{"compound": "non-crystalline La0.53Ti0.31Hf0.16O1.735", "method": "ML-r²SCAN+rVV10", "remark": "a learned potential made the glass", "density [g/cm3]": 6.15}
{"compound": "non-crystalline Ge0.34Te0.26Se0.4", "method": "ML-r²SCAN+rVV10", "remark": "a learned potential made the glass", "density [g/cm3]": 4.72}
{"compound": "a-Fe0.53Co0.31Y0.16", "method": "ML-r2SCAN", "remark": "a learned potential made the glass", "density [g/cm3]": 7.07}
{"compound": "non-crystalline Sn0.25As0.23Se0.24S0.28", "method": "ML-r²SCAN+rVV10", "remark": "a learned potential made the glass", "density [g/cm3]": 4.52}
{"compound": "a-Cr0.84B0.16", "method": "ML-r2SCAN", "remark": "a learned potential made the glass", "density [g/cm3]": 6.64}
{"compound": "non-crystalline In0.81Si0.07Sn0.06W0.06O1.66", "method": "ML-r²SCAN+rVV10", "remark": "a learned potential made the glass", "density [g/cm3]": 6.63}
{"compound": "non-crystalline silicon yttrium oxynitride (Y/(Si+Y) = 0.07, N/(N+O) = 0.13)", "method": "ML-r²SCAN+rVV10", "remark": "a learned potential made the glass", "density [g/cm3]": 2.57}
{"compound": "non-crystalline Hf0.68Si0.18La0.14O1.93", "method": "ML-r²SCAN+rVV10", "remark": "a learned potential made the glass", "density [g/cm3]": 7.71}
{"compound": "amorphous Hf45Ta21Al17Zr17 oxide", "method": "ML-r²SCAN+rVV10", "remark": "a learned potential made the glass", "density [g/cm3]": 7.66}
{"compound": "a-Fe0.71Zr0.11Si0.13P0.05", "method": "ML-r2SCAN", "remark": "a learned potential made the glass", "density [g/cm3]": 6.97}
{"compound": "non-crystalline W0.22Al0.06Sb0.13Te0.59", "method": "ML-r²SCAN+rVV10", "remark": "a learned potential made the glass", "density [g/cm3]": 6.73}
{"compound": "non-crystalline Hf0.91La0.09O1.96", "method": "ML-r²SCAN+rVV10", "remark": "a learned potential made the glass", "density [g/cm3]": 9.19}
{"compound": "non-crystalline Sn0.48Zn0.2Al0.17Si0.15O1.715", "method": "ML-r²SCAN+rVV10", "remark": "a learned potential made the glass", "density [g/cm3]": 5.30}
{"compound": "non-crystalline silicon yttrium oxynitride (Y/(Si+Y) = 0.26, N/(N+O) = 0.72)", "method": "ML-r²SCAN+rVV10", "remark": "a learned potential made the glass", "density [g/cm3]": 3.64}
{"compound": "non-crystalline Y0.49Al0.34B0.17O1.5", "method": "ML-r²SCAN+rVV10", "remark": "a learned potential made the glass", "density [g/cm3]": 4.17}
{"compound": "amorphous Si57Mg35C8 oxynitride with 35% N", "method": "ML-r²SCAN+rVV10", "remark": "a learned potential made the glass", "density [g/cm3]": 2.84}